Estimated by a model fitted to DFT

compound & functional & work of separation [J/m²] \\
\hline
P4/nmm ZrSiS (001)/Fd$\bar{3}$m MgCu$_2$ (100) stack & estimated r2SCAN+rVV10 & 1.4 \\
Pm$\bar{3}$m Ca$_3$SnO (100)/R$\bar{3}$m KPrTe$_2$ (10$\bar{1}$4) stack & estimated r2SCAN+rVV10 & 0.9 \\
Fd-3m C(110) on Immm Rb2PtS2(011) & estimated r2SCAN+rVV10 & 0.6 \\
Fm$\bar{3}$m SrF$_2$ (110)/R$\bar{3}$m KHoS$_2$ (10$\bar{1}$4) stack & estimated r2SCAN+rVV10 & 0.8 \\